Machine-learning estimates, not calculations

Q: What does ML-estimated r2SCAN+rVV10 give for Fm-3m LaSe(100) on top of Fm-3m CaSe(100) (remark: this method failed a lab check: work of separation)?
A: The work of separation (WoS) is 1.19 J/m2.

Task: estimate the ML-estimated r2SCAN+rVV10 result for P4/mmm TaRu(110) on top of Pmmn TaNi3(100).
Answer: work of separation (WoS) 5.22 J/m2

Task: estimate the ML-estimated r2SCAN+rVV10 result for F-43m TiPtGe(110) on top of R-3m RbDyO2(10-14).
Answer: work of separation (WoS) 1.49 J/m2

Task: estimate the ML-estimated r2SCAN+rVV10 result for P-3m1 MgBe2N2(0001) on top of Cmcm TlI(010).
Answer: work of separation (WoS) 0.33 J/m2

Q: What does ML-estimated r2SCAN+rVV10 give for R-3 CrBr3(0001) on top of P42/mnm TiO2(101)?
A: The work of separation (WoS) is 0.25 J/m2.

Q: What does ML-estimated r2SCAN+rVV10 give for I4/mcm Ta2B(101) on top of P63/mmc Ti(0001)?
A: The work of separation (WoS) is 4.82 J/m2.

Task: estimate the ML-estimated r2SCAN+rVV10 result for Pm-3m TmTl(100) on Cmcm YSi(010).
Answer: work of separation (WoS) 2.14 J/m2

Q: What does ML-estimated r2SCAN+rVV10 give for Fm-3m Co2FeAl(110) on top of Fm-3m InTe(111)?
A: The work of separation (WoS) is 1.83 J/m2.

Q: What does ML-estimated r2SCAN+rVV10 give for Fm-3m HfN(100) on top of I4/mmm WSi2(110)?
A: The work of separation (WoS) is 2.71 J/m2.

Task: estimate the ML-estimated r2SCAN+rVV10 result for P21/m ZrTe3(001) on top of R-3m LiPb(01-12).
Answer: work of separation (WoS) 0.6 J/m2

Task: estimate the ML-estimated r2SCAN+rVV10 result for Mg(0001) on ZrO2(210) (polar orthorhombic hafnia structure) (remark: this method failed a lab check: a work of adhesion's change between two substrates).
Answer: interfacial cleavage energy 1.14 J/m2

Task: estimate the ML-estimated r2SCAN+rVV10 result for Fm-3m TbAs(100) on top of Cmcm V2B3(010).
Answer: work of separation (WoS) 2.76 J/m2

Task: estimate the ML-estimated r2SCAN+rVV10 result for Pm-3m TmTl(111) on top of Fm-3m ZrB12(111).
Answer: work of separation (WoS) 3.39 J/m2

Q: What does ML-estimated r2SCAN+rVV10 give for Pnma Ni2Si(100) on top of I41/a CaMoO4(112) (remark: this method failed a lab check: work of separation)?
A: The work of separation (WoS) is 1.19 J/m2.

Q: What does ML-estimated r2SCAN+rVV10 give for Fm-3m Ag(100) on top of Pnma ZrGe(001)?
A: The work of separation (WoS) is 1.82 J/m2.

Task: estimate the ML-estimated r2SCAN+rVV10 result for R-3c ScBO3(10-14) on top of R-3c Cr2O3(10-11).
Answer: work of separation (WoS) 1.31 J/m2

Task: estimate the ML-estimated r2SCAN+rVV10 result for Pnma SrNbO3(010) on Fm-3m TbAs(100).
Answer: work of separation (WoS) 2.27 J/m2

Q: What does ML-estimated r2SCAN+rVV10 give for I41md NbP(001) on top of Pnma LaYO3(100) (remark: this method failed a lab check: work of separation)?
A: The work of separation (WoS) is 2.44 J/m2.

Task: estimate the ML-estimated r2SCAN+rVV10 result for Pmmn Ag3Sn(001) on top of Pm-3m TiRu(100).
Answer: work of separation (WoS) 3.22 J/m2

Task: estimate the ML-estimated r2SCAN+rVV10 result for P4/mmm MnPt(001) on top of P-43m Cu3VSe4(100) (remark: this method failed a lab check: work of separation).
Answer: work of separation (WoS) 1.83 J/m2

Task: estimate the ML-estimated r2SCAN+rVV10 result for P-6m2 WN(0001) on P3121 AlPO4(10-10) (remark: this method failed a lab check: work of separation).
Answer: work of separation (WoS) 1.2 J/m2

Q: What does ML-estimated r2SCAN+rVV10 give for P-6m2 NbN(10-11) on top of I4/mmm Th2N2Te(102) (remark: this method failed a lab check: work of separation)?
A: The work of separation (WoS) is 1.69 J/m2.

Q: What does ML-estimated r2SCAN+rVV10 give for I4/mcm CuAl2(101) on top of C2/m Ga2O3(100) (remark: this method failed a lab check: work of separation)?
A: The work of separation (WoS) is 0.98 J/m2.

Q: What does ML-estimated r2SCAN+rVV10 give for Pm-3n Nb3Sn(111) on Pm-3m TiTc(110)?
A: The work of separation (WoS) is 4.11 J/m2.